Estimated by a model fitted to DFT

formula	space group	case	theory	remark	result
3C-SiC	-	Ti–O complex (Ti_Si–Oᵢ)	estimated hybrid DFT (HSE06)	-	pair binding energy (isolated defects minus complex) for Ti_Si⁰ + Oᵢ⁺ ⇌ (Ti_Si-Oᵢ)⁺ 0.72 eV
theta-Al2O3	C2/m	Nb on Al's site next to interstitial H	ML-estimated hybrid DFT (HSE06)	-	pair binding energy (isolated defects minus complex) for Fermi level at the conduction band minimum 0.38 eV
MgO	Fm-3m	Zn on Mg's site next to a vacancy of Mg	estimated hybrid DFT (HSE06)	-	pair binding energy (isolated defects minus complex) for neutral defects 1.32 eV
diamond-cubic Ge	Fd-3m	O on Ge's site next to Sb on Ge's site	surrogate hybrid DFT (HSE06)	-	pair binding energy (isolated defects minus complex) for Fermi level at the conduction band minimum 1.35 eV
Ga₂O₃	C2/m	vacancy-mediated Cd diffusion on the Ga sublattice, β-phase, 4- charge state	surrogate DFT (r2SCAN)	-	migration barrier 1.99 eV
baddeleyite-type HfO₂	-	Nb–Mn complex (Nb_Hf–Mnᵢ)	surrogate hybrid DFT (HSE06)	shallow levels aren't counted	ε(0/−) − Ev 4.37 eV
BN	P6₃/mmc	vacancy-mediated Se diffusion on the N sublattice, hexagonal, 2+ charge state	surrogate DFT (r2SCAN)	-	migration barrier 5.46 eV
diamond cubic Si	Fd-3m	Te–Be complex (Te_Si–Beᵢ)	surrogate hybrid DFT (HSE06)	-	pair binding energy (isolated defects minus complex) for Te_Si⁺ + Beᵢ⁰ ⇌ (Te_Si-Beᵢ)⁺ 0.73 eV
monoclinic ZrO₂	P2₁/c	Sn–Zn complex (Sn_Zr–Zn_Zr)	estimated hybrid DFT (HSE06)	-	pair binding energy (isolated defects minus complex) for Sn_Zr⁰ + Zn_Zr⁰ ⇌ (Sn_Zr-Zn_Zr)⁰ 0.31 eV
rhombohedral LaAlO₃	R-3c	Ca–Ti complex (Ca_Al–Ti_La)	ML-predicted hybrid DFT (HSE06)	-	pair binding energy (isolated defects minus complex) for Ca_Al⁰ + Ti_La⁺ ⇌ (Ca_Al-Ti_La)⁺ 0.82 eV
diamond (C)	-	Mn at an interstitial site next to vanadium at an interstitial site	surrogate hybrid DFT (HSE06)	shallow levels aren't counted	ε(+/0) − Ev 3.41 eV
Sc₂O₃	Ia-3	Mo hopping between interstitial positions, bixbyite, 3+ charge state	estimated hybrid DFT (HSE06)	-	migration barrier 2.37 eV